Task: estimate the ML-r2SCAN with HSE06 band edges result for Ge vacancy in Na5InGe2 (P21/m) (in the growth that favours it most) (remark: further charges may be stable).
Answer: ΔH_f (E_F = E_VBM + E_g/2) 0.69 eV

Task: estimate the ML-r2SCAN with HSE06 band edges result for Cl on O's site in NaErO2 (C2/c) (in the growth that favours it most) (remark: further charges may be stable).
Answer: ΔH_f (E_F = E_VBM + E_g/2) 1.22 eV

Task: estimate the ML-r2SCAN+rVV10 with HSE06 band edges result for interstitial Si in BeSiSb2 (I-42d) (in the growth that favours it most) (remark: further charges may be stable).
Answer: ΔH_f (E_F = E_VBM + E_g/2) 3.51 eV

Task: estimate the ML model of the study of a defect (r2SCAN+rVV10, against HSE06's band edges, with one trapped carrier's self-interaction removed) result for the Si(P) defect in IP2Zn (P21/c, #14) (remark: further charges may be stable).
Answer: formation energy of the defect with the Fermi level at mid-gap, under growth conditions that favour it 1.00 eV

Q: What does ML-r2SCAN with HSE06 band edges give for the H(i) defect in MgO5Sn2 (Cmcm, #63) (in the growth that favours it most) (remark: further charges may be stable)?
A: The ΔH_f (E_F = E_VBM + E_g/2) is -0.52 eV.

Q: What does ML-r2SCAN with HSE06 band edges give for the Tm(Na) defect in Na3O3Sb (I-43m, #217) (in the growth that favours it most) (remark: further charges may be stable)?
A: The ΔH_f (E_F = E_VBM + E_g/2) is 2.63 eV.

Q: What does an ML model of the study of a defect (r2SCAN+rVV10, against HSE06's band edges, with one trapped carrier's self-interaction removed) give for the N(Se) defect in InSc3Se6 (P-6m2, #187) (remark: further charges may be stable)?
A: The formation energy of the defect with the Fermi level at mid-gap, under growth conditions that favour it is 1.63 eV.

Task: estimate the ML-r2SCAN with HSE06 band edges result for the V(Hf) defect in GeHf3O12Sr4 (P-1, #2) (in the growth that favours it most) (remark: further charges may be stable).
Answer: ΔH_f (E_F = E_VBM + E_g/2) 1.13 eV

Q: What does ML-r2SCAN with HSE06 band edges give for the Cl(O) defect in O4SmV (I41/amd, #141) (in the growth that favours it most) (remark: further charges may be stable)?
A: The ΔH_f (E_F = E_VBM + E_g/2) is 1.05 eV.

Q: What does ML-r2SCAN with HSE06 band edges give for the V(La) defect in Hf3La4O12 (P-1, #2) (in the growth that favours it most) (remark: further charges may be stable)?
A: The ΔH_f (E_F = E_VBM + E_g/2) is 0.91 eV.

Q: What does ML-r2SCAN with HSE06 band edges give for the O(P) defect in BeKP (Pnma, #62) (in the growth that favours it most) (remark: further charges may be stable)?
A: The ΔH_f (E_F = E_VBM + E_g/2) is 1.40 eV.

Q: What does ML-r2SCAN with HSE06 band edges give for the As(O) defect in BBe2NO6 (Pma2, #28) (in the growth that favours it most) (remark: further charges may be stable)?
A: The ΔH_f (E_F = E_VBM + E_g/2) is 5.72 eV.